Machine-learning estimates, not calculations

Calculations on the Se–C complex (Se(O)–C(O)) in HfO2 (space group Pca2_1, orthorhombic) with ML-estimated DFT-HSE06 yield a binding energy (positive if they attract) (C_O(+6) + Se_O(0) → C_O–Se_O(+6)) of 1.27 eV.

Calculations on Ca migration by the vacancy mechanism in Si (space group Fd-3m) (diamond-cubic, on Si's site, paired with a vacancy of Si, charge -1) with surrogate DFT-r2SCAN yield a migration barrier of 2.41 eV.

With ML-estimated DFT-HSE06, we obtain for the Sr–Ga complex (Sr(In)–Ga(Zn)) in InGaZnO4 (space group P2/m, monoclinic) (atomically ordered alloy) a binding energy (positive if they attract) (Fermi level at the conduction band's bottom) of 0.35 eV.

With ML-predicted DFT-HSE06, we obtain for the Na–Si complex (Na(i)–Si(C)) in 4H-SiC (space group P6_3mc, hexagonal) a binding energy (positive if they attract) (between neutral defects) of 0.27 eV.

Calculations on interstitial Cr next to interstitial Cu in α-SnO (space group P4/nmm) with ML-estimated DFT-HSE06 yield a binding energy (positive if they attract) (Fermi level at mid-gap) of -0.03 eV.

Calculations on the W–Ga complex (W(Al)–Ga(Al)) in wurtzite AlN with estimated DFT-HSE06 yield a binding energy (positive if they attract) (Ga_Al(0) + W_Al(+3) → Ga_Al–W_Al(+3)) of -0.11 eV.

With ML-estimated DFT-HSE06, we obtain for the O–Cu complex (O(i)–Cu(Ga)) in α-GaN (remark: shallow levels aren't counted) a transition level below conduction band (+1/0) of 2.97 eV.

Calculations on the Ni–N complex (Ni(i)–N(S)) in 2H-MoS2 with surrogate DFT-HSE06 (remark: shallow levels aren't counted) yield a transition level above valence band (0/-1) of 1.19 eV.

Calculations on the Sc–In complex (Sc(Ga)–In(Ga)) in zinc-blende GaAs with ML-DFT-HSE06 yield a binding energy (positive if they attract) (In_Ga(0) + Sc_Ga(0) → In_Ga–Sc_Ga(0)) of -0.01 eV.

Calculations on the Be–La complex (Be(i)–La(Mg)) in periclase (MgO) with ML-predicted DFT-HSE06 (remark: shallow levels aren't counted) yield a transition level above valence band (+1/0) of 6.41 eV.

With surrogate DFT-HSE06, we obtain for interstitial C diffusion in Si2N2O (space group Cmc2_1, orthorhombic) (orthorhombic, q = +2) a migration barrier of 1.47 eV.

With surrogate DFT-r2SCAN, we obtain for interstitial Cr diffusion in ZnSe (space group F-43m, cubic) (zinc-blende, q = 0) a migration barrier of 0.74 eV.

With ML-predicted DFT-HSE06, we obtain for S on C's site next to interstitial Li in C (space group Fd-3m) (remark: shallow levels aren't counted) a transition level above valence band (0/-1) of 4.69 eV.

With ML-estimated DFT-HSE06, we obtain for In on Zn's site next to Sc on Zn's site in ZnTe (space group F-43m) (remark: shallow levels aren't counted) a transition level above valence band (+2/0) of 1.69 eV.

With ML-estimated DFT-HSE06, we obtain for the Sb–Hf complex (Sb(Al)–Hf(Al)) in theta-Al2O3 (remark: shallow levels aren't counted) a transition level above valence band (+3/+1) of 3.13 eV.

Calculations on the Cl–As complex (Cl(i)–As(In)) in zinc-blende InP with estimated DFT-HSE06 (remark: shallow levels aren't counted) yield a transition level above valence band (+3/+1) of 0.03 eV.